Task: estimate the ML-r2SCAN meta-GGA result for KZnSiO4H [Pmn21] (temperature: 300 K).
Answer: lattice thermal conductivity 1.6 W/(m K)

Task: estimate the ML-r2SCAN meta-GGA result for SnAlRh14 [P4/mmm].
Answer: formation energy with spin-orbit coupling -0.2 eV/atom

Task: estimate the ML-r2SCAN meta-GGA result for GaPb2SbS5 [Cmc21].
Answer: cohesive energy 3.4 eV/atom

Task: estimate the ML-r2SCAN meta-GGA result for BaN [C2/m].
Answer: density 4.6 g/cm³

Q: What does ML-r2SCAN+U and HSE06 give for TaTiO3 [P1]?
A: The highest polar longitudinal frequency is 733 cm-1.

Q: What does ML-r2SCAN meta-GGA give for Pt2ZnSr7O12 [C2] (temperature: 300 K)?
A: The median free path (heat carriers) is 16 nm.

Task: estimate the ML-r2SCAN meta-GGA result for La16Cr3Ir15 [Pbam].
Answer: states at Fermi level 0.43 per eV per atom

Q: What does ML-r2SCAN meta-GGA give for Ca8Co2SbAu8 [R3c]?
A: The resistivity times mean free path along worst axis is 52 ×10⁻¹⁶ Ω m².

Q: What does ML-r2SCAN meta-GGA give for Y15Si22Sb7Rh14Au2 [R-3m]?
A: The resistivity times mean free path along best axis is 20 ×10⁻¹⁶ Ω m².

Task: estimate the ML-r2SCAN meta-GGA result for Hf15MnO32 [P1] (temperature: 300 K).
Answer: frequency below which heat is carried (50%) 57 cm-1

Q: What does ML-r2SCAN meta-GGA give for OsCs3O5 [Cmcm]?
A: The largest spin moment within a sphere is 0.3 μB.

Q: What does ML-r2SCAN meta-GGA give for Pd6Ge2O [P-62m]?
A: The resistivity times mean free path is 18 ×10⁻¹⁶ Ω m².

Q: What does ML-r2SCAN + spin-orbit coupling give for ScAsS3 [Cmc21]?
A: The conduction spin splitting is 10 meV.

Task: estimate the ML-r2SCAN meta-GGA result for Ir8Cu2Co3Fe3Ga3 [P-43m].
Answer: universal anisotropy index 1.1

Q: What does ML-r2SCAN meta-GGA give for Ni4W3La2 [Pnma]?
A: The elastic constant (C12) is 115 GPa.

Task: estimate the ML-r2SCAN+rVV10 result for amorphous Si95Lu5 oxynitride with 45% N (remark: a learned potential made the glass).
Answer: mean coordination of the cations 4.1